Surrogate-model predictions

Compound; Method; Remark; Work of separation [J/m²]
Pm-3m Ti3AlN(111) on R-3 Ba2BiSbO6(10-11); estimated r2SCAN+rVV10; this method failed a lab check: work of separation; 2.9
BeSe (100) (F-43m) on a ZnSiN2 (010) (Pna2_1) substrate; estimated r2SCAN+rVV10; -; 2.2
P6422 TaSi2(0001) on I4/mmm Sr4As2O(101); estimated r2SCAN+rVV10; this method failed a lab check: work of separation; 1.4
Mg2Sn (110) (Fm-3m) on an In2Ge2O7 (110) (C2/m) substrate; estimated r2SCAN+rVV10; -; 1.8
Nb (110) (Im-3m) on a Pd4Se (100) (P-42_1c) substrate; estimated r2SCAN+rVV10; -; 4.7
Pm-3m HfIr3(100) on Pm-3n Nb3Sn(110); estimated r2SCAN+rVV10; -; 6
HfO2 (10-1) (P2_1/c) on a MgBr2 (0001) (P-3m1) substrate; estimated r2SCAN+rVV10; -; 0.3
Mo2C (010) (Pbcn) on a ZrO2 (110) (Pca2_1) substrate; estimated r2SCAN+rVV10; this method failed a lab check: work of separation; 2.6
R-3m NaRhO2(0001) on Pbcm PbO(100); estimated r2SCAN+rVV10; -; 0.5
P63/mmc Zn(0001) on I4/mcm Hf2Si(211); estimated r2SCAN+rVV10; -; 2.5
Au (111) (Fm-3m) on an YOF (01-12) (R-3m) substrate; estimated r2SCAN+rVV10; this method failed a lab check: work of separation; 0.6
TmTl (111) (Pm-3m) on a CdBr2 (0001) (P6_3mc) substrate; estimated r2SCAN+rVV10; this method failed a lab check: work of separation; 0.9
V (110) (Im-3m) on a Ba2SnO4 (001) (I4/mmm) substrate; estimated r2SCAN+rVV10; this method failed a lab check: work of separation; 1.2
ZrW2 (110) (Fd-3m) on an YGa2 (10-11) (P6/mmm) substrate; estimated r2SCAN+rVV10; -; 3.2
AuSn (0001) (P6_3/mmc) on a Na2Te (111) (Fm-3m) substrate; estimated r2SCAN+rVV10; this method failed a lab check: work of separation; 0.7
Fe (100) (Im-3m) on an In (110) (I4/mmm) substrate; estimated r2SCAN+rVV10; -; 2.7